Machine-learning estimates for materials that may not exist:

ML-r2SCAN+rVV10 gives a dilute Se solute in Sb (C2/m) a heat of solution from its element of -0.17 eV.

ML-r2SCAN+rVV10 with HSE06 band edges gives yttrium hexaboride (110) [Pm-3m] deposited on gallium oxide (0001) [R-3c] (remark: this method failed a lab check) an electron barrier of 0.56 eV.

ML-r2SCAN+rVV10 gives NaSr2AcSe4 (P-1) a hole mass of 1.18 m_e.

ML-r²SCAN gives a neutral Si vacancy in Li2HgSiC2 (I-42d) (Si-rich) a defect formation energy of 3.79 eV.

ML-r2SCAN+rVV10 gives the (3 1 0) surface of CrAsSe4 (No. 12) a surface energy of 0.33 J/m2.

ML-r²SCAN predicts that amorphous Si81Mg19 oxide (remark: a learned potential made the glass) has a formation energy of -2.91 eV/atom.

ML-r2SCAN+rVV10 gives a neutral Te-site vacancy in Rb3HgTe3 (No. 12) (μ_Te at the Te-rich limit) a defect formation energy of 0.89 eV.

ML-HSE predicts that P on the Mg site in chalcopyrite MgSnP2 (remark: further charges may be stable) has a transition level above valence band (0/-1) of 1.63 eV.